Properties predicted by machine learning for real and hypothetical materials (not simulated directly).

[ML-r²SCAN with HSE06 band edges] Sc4C3 (I-43d), Mg atom occupying a Sc lattice site (remark: further charges may be stable): (0/-1) charge transition level above the VBM = 0.00 eV
[ML-r²SCAN+U] CrPMo2O6 (R3): estimated band gap = 2.05 eV
[ML-DFT-HSE06] Zr3RuS6 (R-3): estimated band gap = 0.00 eV
[ML-DFT-r2SCAN] amorphous SiO2/HfO2 with a mixed-oxide dipole layer (75% Ga, 25% In) (remark: a learned potential made the glass; this method failed a lab check; the HfO2 is largely crystalline): change in threshold voltage = 0.047 V
[ML-DFT-r2SCAN] amorphous Ni57W30Fe13 (remark: a learned potential made the glass): mass density = 13.01 g/cm^3
[ML-DFT-HSE06] Hf6CuBS17 (Cmm2) (remark: without LO-TO splitting): highest phonon wavenumber at q = 0 (without LO–TO splitting) = 777 1/cm
[ML-HSE06 + SOC] aluminum phosphide/GaAsP (P content 6.25%) heterojunction, coherently strained to (001)-oriented GaAs (remark: this method failed a lab check): CBO (GaAs0.9375P0.0625 − AlP) = 0.38 eV
[ML-DD-r²SCANH with spin-orbit coupling] CuGa3P2Se2 (P-4m2): estimated band gap = 1.47 eV
[ML-DFT-r2SCAN] crystalline Sc3ZrC4 on an amorphous zirconia substrate, with 7 O/nm² at the interface (remark: a learned potential made the glass; this method failed a lab check): effective workfunction Φ_eff = 3.83 eV
[ML-r²SCAN+rVV10] amorphous Ge34As11Te34Sn21 (remark: a learned potential made the glass): per-atom formation energy = 0.02 eV/atom
[ML-DFT-r2SCAN] AuGaS2 (P3m1): E_f = -0.42 eV/atom
[ML-HSE06 + SOC] SiGe (Ge content 25%)/GaAsSb (Sb content 25%) heterojunction, coherently strained to (001)-oriented GaAs (remark: this method failed a lab check): CBO (GaAs0.75Sb0.25 − Si0.75Ge0.25) = 0.46 eV
[ML-DFT-r2SCAN] Li2CdSiSe4 (Pmn2_1): κ_L (avg., isotopically pure, 300 K, r2SCAN-BTE) = 3.4 W m⁻¹ K⁻¹
[ML-DFT-r2SCAN] Sr4Ni3Ru (Pmm2): ω_p = 2.26 eV
[ML-DFT-HSE06] LiTiNbO5 (P2_1/c): estimated band gap = 4.53 eV
[ML-r²SCAN+rVV10] EuYCuSeS2 (Cmcm): rigidity modulus = 35.3 GPa
[ML-r²SCAN+rVV10] Ge2As2Te5 (0001) (P-3m1) on BaAgP (0001) (P6_3/mmc) (remark: this method failed a lab check): W_sep = 0.66 J/m2
[ML-DFT-r2SCAN] Sc2AuNi3 (R-3m): ω_p = 3.92 eV
[ML-r²SCAN+rVV10] Pt3Sn (111)/SrVO3 (110) interface (remark: this method failed a lab check): W_sep = 0.93 J/m2
[ML-DFT-r2SCAN] (102)-oriented TaNi9Ge2 surface (P4/mmm): work function = 4.72 eV
[ML-DFT-r2SCAN] Sr2ZrNb4RuO16 (P-1) (remark: without LO-TO splitting): highest phonon wavenumber at q = 0 (without LO–TO splitting) = 857 1/cm
[ML-r²SCAN+rVV10 with HSE06 band edges] dicalcium silicide (001) (Pnma)/Cu2SiSe3 (010) (Cc) interface: VBO (Ca2Si − Cu2SiSe3) = 0.67 eV
[ML-DFT-r2SCAN] MgTi5O11 (P2_1/c), neutral Mg vacancy, Mg-rich: formation energy E_f = 8.80 eV
[ML-r²SCAN+rVV10] bilayer GaGeSe (remark: this method failed a lab check): work of separation W_sep = 0.251 J/m2